Within ML-DFT (r2SCAN), FrAgH2 [I-42d] is found to have a hole effective mass along [001] of 1.25 m_0.

Cd7Se10 [Fdd2] was studied in ML-DFT (r2SCAN), where its hole effective mass along [001] equals 2.31 m_0.